Values estimated by a neural network for known or invented materials (not first-principles results).

ordered K0.75Rb0.25SbO3 in R3
functional: ML-r²SCAN
electronic part of the relative permittivity at the r²SCAN level: 3.08

Hf6ZnMo2Pd11(0001) slab in R3m
functional: ML-r²SCAN
E_vac − EF: 4.47 eV

non-crystalline Zn0.6In0.21Ge0.19O1.29
functional: ML-r2SCAN+rVV10
remark: a learned potential made the glass
Young's modulus of elasticity: 91 GPa

Sb12As7 in P-6
functional: ML-r²SCAN
estimated electronic band gap: 0.00 eV

Hf5C3N2 in C2
functional: ML-r2SCAN, quasi-harmonic to first order
r2SCAN-calculated average linear thermal expansivity at T = 300 K: 6.0 ppm/°C

InP–GaP0.0625Sb0.9375 heterointerface (substrate: InP(001))
functional: ML-HSE06+SOC
remark: this method failed a lab check
valence band offset (InP relative to GaP0.0625Sb0.9375): -1.18 eV

silver zinc phosphate in P21/c, oxygen interstitial, growth conditions giving the lowest defect formation energy
functional: ML-r2SCAN with HSE06 band edges
remark: further charges may be stable
formation energy ΔEf with the Fermi level at the center of the bandgap: 2.75 eV

CaBi2O4 in C2/m, phosphorus substitutional on oxygen
functional: ML-r2SCAN with HSE06 band edges
remark: further charges may be stable
ε(0/-1) − Ev: 2.13 eV

Mg5CdO6 in C2/m, Al on Mg's site
functional: ML-r2SCAN with HSE06 band edges
remark: further charges may be stable
ε(+1/0) − Ev: 4.57 eV

Gd2BiWO8(010) slab in Cmmm
functional: ML-r²SCAN
E_surf: 0.55 J/m2

NiSi2O11 in Ima2
functional: ML-r²SCAN
hole mass: 13.4 m0

RbBa3Nb3O12(1-22) slab in P-1
functional: ML-r²SCAN
ionization potential: 5.53 eV